crystal	symmetry	functional	gap slope with pressure [meV/GPa]
Ba9Gd2Te2Mo3O25	Cm, no. 8	ML-r2SCAN+U	-49
Sr6Zr5O15	P1, no. 1	ML-r2SCAN+U	-10
MgSiN2	Cm, no. 8	ML-DFT (r2SCAN)	41
Fe3Sb(AsO4)4	Pm, no. 6	ML-r2SCAN+U	-21